Predictions of a model fitted to DFT for materials that may not exist.

NaGaH4 (sodium tetrahydridogallate) (space group I4_1/a, tetragonal) by ML-r2SCAN + spin-orbit coupling → E_g (r2SCAN+SOC) 5.17 eV
Li5MnN4 (space group Pmmn, orthorhombic) by ML-r2SCAN + spin-orbit coupling → E_g (r2SCAN+SOC) 1.26 eV